These calculated values have been blurred a little, so none is exact

Within approximate HSE06, Cl occupying one Se site directly beside the Cl_Se substitutional defect in 2H-WSe2 (remark: Cl_Se–Cl_Se(+2) has its parts in two layers) is found to have a binding energy associated with Cl_Se(+1) + Cl_Se(+1) → Cl_Se–Cl_Se(+2) of -0.4 eV. Within approximate HSE06, a single Mg atom replacing Hf immediately neighbouring a single Ta atom replacing Hf in HfO2 in Pca21 is found to have a fixed-charge binding energy for Mg_Hf(-2) + Ta_Hf(0) → Mg_Hf–Ta_Hf(-2) of 0.61 eV. Within approximate HSE06, a complex of Al substituting for Y and a F atom occupying an O site in bixbyite Y2O3 is found to have a binding energy (positive if they attract) (Al_Y(0) + F_O(+1) → Al_Y–F_O(+1)) of 0.23 eV. Within approximate HSE06, S on As's site next to Si on Ga's site in CuAu-I ordered InGaAs2 in P-4m2 (an ordered alloy) is found to have an association energy for S_As(+1) + Si_Ga(+1) → S_As–Si_Ga(+2) of -0.34 eV. The nearest-neighbour configuration of the F_O substitutional defect and a single O interstitial in hexagonal La2O3 was studied in approximate HSE06 (remark: F_O–O_i(-1) has rearranged away from the named sites), where its binding energy (positive if they attract) (Fermi level at mid-gap) equals 0.92 eV. Within approximate HSE06, a vacancy of Ga next to interstitial H in cubic GaP (remark: v_Ga can rearrange into a lower defect) is found to have a binding energy (positive if they attract) (Fermi level at the conduction band's bottom) of 0.98 eV. A nearest-neighbor pair of B on the Si site and B at a Si site in β-Si3N4 was studied in approximate HSE06 (remark: the host may rearrange around B_Si–B_Si(+1)), where its binding energy (Fermi level at the valence band's top) equals 1.8 eV. Within approximate HSE06, the nearest-neighbour configuration of Ga at a site normally held by Sn and the Na-on-Sn substitution in litharge-type SnO is found to have a fixed-charge binding energy for Ga_Sn(+1) + Na_Sn(-1) → Ga_Sn–Na_Sn(0) of 0.6 eV. Within approximate HSE06, P on Si's site next to interstitial H in 3C-SiC is found to have a pair binding energy for a Fermi level at mid-gap of -0.58 eV. Within approximate HSE06, P on the C sublattice adjacent to the C_i defect in diamond (remark: the host may rearrange around P_C–C_i(-1)) is found to have a binding energy of the -1 complex of 5.64 eV. Te in place of one Si atom paired with a C atom at an interstitial site in silicon was studied in approximate HSE06 (remark: the host may rearrange around Te_Si–C_i(0)), where its binding energy with pair and constituents neutral equals 1.91 eV. Within approximate HSE06, the W_Mo-H_i complex in bulk 2H-MoS2 is found to have a binding energy (positive if they attract) (W_Mo(0) + H_i(-1) → W_Mo–H_i(-1)) of 0.18 eV. One Al atom in place of a host Ti atom in the first coordination shell of a single Mg atom replacing Ti in antiferrodistortive SrTiO3 was studied in approximate HSE06 (remark: sensitive to the host's soft mode; the perfect host can distort, which the reference lacks; the host may rearrange around Mg_Ti(0)), where its fixed-charge binding energy (q = -1) equals 0.03 eV. The B_N-Be_B pair in bulk hexagonal BN was studied in approximate HSE06, where its complex binding energy for total charge -1 equals -0.14 eV. Within approximate HSE06, substitutional Mg on the Zn site paired with Hf occupying one In site at nearest-neighbour distance in crystalline InGaZnO4, with Ga and Zn ordered in rows is found to have a neutral binding energy of -0.41 eV. Within approximate HSE06, Fe substituting for Ga next to O on the N site in hexagonal GaN is found to have a binding energy with the Fermi level at the valence band's top of 0.02 eV. Ga on Zr's site next to Si on Zr's site in monoclinic ZrO2 in P21/c was studied in approximate HSE06, where its energy lowering upon pairing, Ga_Zr(-1) + Si_Zr(0) → Ga_Zr–Si_Zr(-1) equals 0.73 eV. Within approximate HSE06, the nearest-neighbour configuration of substitutional Mg on the Al site and one Ge atom in place of a host Al atom in wurtzite AlN is found to have a complex binding energy with E_F at the valence band's top of 0.25 eV. Within approximate HSE06, S occupying one O site paired with S on the O sublattice at nearest-neighbour distance in α-quartz SiO2 is found to have an energy released by the reaction S_O(+1) + S_O(+1) → S_O–S_O(+2) of 0.91 eV. A vacancy of Zn next to interstitial H in zinc-blende ZnSe was studied in approximate HSE06, where its binding energy (attraction positive) for v_Zn(-2) + H_i(+1) → v_Zn–H_i(-1) equals 2.16 eV. N on O's site next to interstitial H in MgO in Fm-3m was studied in approximate HSE06, where its binding energy for N_O(-1) + H_i(+1) → N_O–H_i(0) equals 2.63 eV. Al on Hf's site next to Mg on Hf's site in HfZrO4 in Pc (an ordered alloy) was studied in approximate HSE06 (remark: the host may rearrange around Al_Hf–Mg_Hf(0); the host may rearrange around Mg_Hf(0)), where its E_B (neutral) equals 1.6 eV. Within approximate HSE06, the V_O-H_i complex in rutile (TiO2) (remark: sensitive to the host's soft mode; v_O–H_i(+3) may not be converged) is found to have a pair binding energy (v_O(+2) + H_i(+1) → v_O–H_i(+3)) of -0.11 eV. The V_O defect and the S-on-O substitution on neighbouring sites in beta-Ga2O3 in C2/m was studied in approximate HSE06 (remark: S_O–v_O(+6) may not be converged; the host may rearrange around S_O–v_O(+6); S_O(+4) may not be converged; the host may rearrange around S_O(+4)), where its reaction energy gain for S_O(+4) + v_O(+2) → S_O–v_O(+6) equals -1.56 eV.